## ZrGa₂Fe₃O₁₁ in Pc
ML-r²SCAN+U and HSE06 results
electronic permittivity: 6.81

## Y3Co2S3O13 in Pnnm, at 300 K
ML-r²SCAN+U results
isotopically pure lattice thermal conductivity: 2.34 W/(m K)

## melt-quenched amorphous Hf₂₉.₉Y₃.₁Al₁O₆₆
ML-r²SCAN+rVV10 results
remark: a learned potential made the glass
formation energy: -3.74 eV/atom

## melt-quenched amorphous Na₂₈Si₁₄.₅Ga₅.₈O₅₁.₇
ML-r2SCAN results
remark: a learned potential made the glass
static dielectric constant: 7.00

## Ru₄SeS₇(31̄2̄4) slab in R3̄
ML-r2SCAN results
ionization potential: 5.09 eV

## (NO₂)BF₄ in P1
ML-r²SCAN+rVV10 results
hole mass: 26.8 m_e

## Ni4MgIn3 in Pmma
ML-r2SCAN results
formation energy: -0.16 eV/atom

## ZnO in P63mc, (10-10) surface, from the bulk band edges
ML-HSE06 results
ionization potential: 6.98 eV

## I4₁md TaP(101) on top of Fd3̄m ZnGa₂O₄(100)
ML-r²SCAN+rVV10 with HSE06 band edges results
remark: this method failed a lab check
electron barrier: 0.61 eV

## Rb₄Cr₂HgO₄F₈ in Imm2
ML-HSE06 results
electronic permittivity: 2.39

## amorphous Sb45Ga8Si12Se35
ML-HSE06 results
remark: a learned potential made the glass
estimated gap without tail states: 1.53 eV

## melt-quenched amorphous Zr₁₃.₁In₁₁.₆Ge₁₀.₆O₆₄.₇
ML-r²SCAN+rVV10 results
remark: a learned potential made the glass
formation energy: -2.48 eV/atom